Surrogate-model predictions

Formula & Functional & Remark & Work of separation [J/m²] \\
\hline
NbGe2 (0001) [P6222]/CuTe (001) [Pmmn] stack & estimated r2SCAN+rVV10 & - & 0.9 \\
Mo3Ge (100) [Pm-3n]/TaB (010) [Cmcm] stack & estimated r2SCAN+rVV10 & - & 5.2 \\
AlGaN2 (010) [Pmc21] [wurtzite (10-10)]/CaCrO4 (110) [I41/amd] stack & estimated r2SCAN+rVV10 & - & 0.8 \\
Fm-3m Cu(100) on R-3m Sb2Te2Se(0001) & estimated r2SCAN+rVV10 & this method failed a lab check: work of separation & 1 \\
R-3m PdCoO2(01-15) on P63mc CdS(11-20) & estimated r2SCAN+rVV10 & this method failed a lab check: work of separation & 1.3 \\
Pm-3m ThTe(111) on I4/mmm Gd2BiO2(001) & estimated r2SCAN+rVV10 & - & 2.4 \\
CuI (110) [F-43m]/InGaN2 (100) [Pmc21] [wurtzite (11-20)] stack & estimated r2SCAN+rVV10 & - & 0.7 \\
LaMg3 (110) [Fm-3m]/LaCrO3 (100) [Pnma] stack & estimated r2SCAN+rVV10 & this method failed a lab check: work of separation & 2.1 \\
HfSe3 (001) [P21/m]/Ho2O3 (110) [Ia-3] stack & estimated r2SCAN+rVV10 & - & 0.5 \\
I4/mmm NbPd3(001) on Pbam Bi2Al4O9(100) & estimated r2SCAN+rVV10 & this method failed a lab check: work of separation & 0.6 \\
Al (001)/Li2O (110) & estimated r2SCAN+rVV10 & this method failed a lab check: a work of adhesion's change between two substrates & 1.5 \\
Li (110) [Im-3m]/LiNbO3 (11-20) [R3c] stack & estimated r2SCAN+rVV10 & this method failed a lab check: work of separation & 1.7 \\